# Output of a DFT surrogate for possibly hypothetical materials (not calculations)

[ML-r²SCAN] Ti2AlC/AlGaN2(10-10) Schottky junction: interfacial energy = -1.28 J/m2